Neural-network predictions for real and hypothetical materials:

We ran ML-r2SCAN+rVV10 with HSE06 band edges on trigonal Cs2PtC2(10-10) covered by fcc Pt(100), lattice match 2 (remark: this method failed a lab check) and found that its electron injection barrier is 1.50 eV.

We ran ML-r2SCAN meta-GGA on monoclinic Sr4YNb6F25 (Cc) (at T = 300 K) and found that its isotopically pure lattice thermal conductivity is 1.01 W/m·K.

When a V(Cu) center in stannite-type CuZn2GaS4 (at the allowed chemical potentials that minimize its formation energy) is calculated with ML-r2SCAN with HSE06 band edges (remark: further charges may be stable), the formation energy with the Fermi level at midgap is -0.23 eV.

When amorphous yttrium zirconium oxynitride (Y0.56Zr0.44O0.576N0.763) is calculated with ML-r2SCAN meta-GGA (remark: a learned potential made the glass), the εs is 24.1.

We ran ML-r2SCAN with HSE06 band edges on interstitial F in CuAu2F8 (P21/c) (remark: further charges may be stable) and found that its (0/−) level relative to the valence band maximum is 2.14 eV.

When triclinic Bi3B6O14 (P1) is calculated with ML-r2SCAN meta-GGA, the CBM effective mass is 4.7 m0.

We ran ML-r2SCAN meta-GGA on Tl in contact with GaAs(100) and found that its energy per unit interface area is 0.68 J/m^2.

When single-layer WSSe (Se side down)/Zn(10-10) is calculated with ML-r2SCAN+rVV10 with HSE06 band edges (remark: this method failed a lab check), the electron injection barrier is 1.03 eV.